Approximate values: calculated results with some random noise added.

[approximate DFT-HSE06] The bulk-to-interface segregation energy ΔE_seg (GaN bulk reference) for Be in place of Al or Ga at the interface of Al0.25Ga0.75N on GaN(0001) (2.85×10¹⁴ per cm²) is about -0.1 eV.
For As in place of N at the interface of Al0.25Ga0.75N on GaN(0001) (2.85×10¹⁴ per cm²), the bulk-to-interface segregation energy ΔE_seg (GaN bulk reference) at the approximate DFT-r2SCAN level of theory is about -0.03 eV.
The entry for the In0.5Al0.5As/In0.5Ga0.5As(001) heterostructure with an interfacial As atom replaced by S (impurity sheet density 0.72×10¹⁴ cm⁻²) records the approximate DFT-r2SCAN bulk-to-interface segregation energy ΔE_seg (In0.5Al0.5As bulk reference) as -0.02 eV.
Property: segregation energy relative to bulk silicon; system: the Si0.75Ge0.25/Si(110) interface containing Cl interstitials (impurity sheet density 0.6×10¹⁴ cm⁻²) (remark: the alloy is an ordered stand-in); approximate DFT-r2SCAN value: about -0.06 eV.
With the approximate DFT-r2SCAN functional, the bulk-to-interface segregation energy ΔE_seg (GaAs bulk reference) for Ga- or In-site Be at the In0.25Ga0.75As-on-GaAs(001) interface (impurity sheet density 0.78×10¹⁴ cm⁻²) works out to about -0.10 eV.
We consider Te in place of N at the interface of Al0.25Ga0.75N on GaN(0001) (2.85×10¹⁴ per cm²), for which the approximate DFT-r2SCAN bulk-to-interface segregation energy ΔE_seg (Al0.25Ga0.75N bulk reference) is -0.27 eV.
The approximate DFT-r2SCAN value of the segregation energy relative to bulk germanium for substitutional Pb on Ge or Si sites at the Si0.5Ge0.5/Ge(001) interface (impurity sheet density 1.55×10¹⁴ cm⁻²) (remark: the alloy is an ordered stand-in) is about -0.08 eV.
Approximate DFT-r2SCAN segregation energy relative to bulk silicon for Sb substituting for Ge or Si at the Si/Si0.75Ge0.25(001) interface (impurity sheet density 0.83×10¹⁴ cm⁻²) (remark: the alloy is an ordered stand-in): about 0.09 eV.
Property: segregation energy relative to bulk germanium; system: interstitial chlorine at the interface of germanium grown on (110)-oriented silicon (impurity sheet density 1.59×10¹⁴ cm⁻²) (remark: another sort of site lies lower); approximate DFT-HSE06 value: -0.05 eV.
Within the approximate DFT-r2SCAN approximation, the segregation energy relative to bulk germanium for GaAs on Ge(110) with Te incorporated on Ge sites at the interface (impurity sheet density 1.46×10¹⁴ cm⁻²) takes the value -0.2 eV.
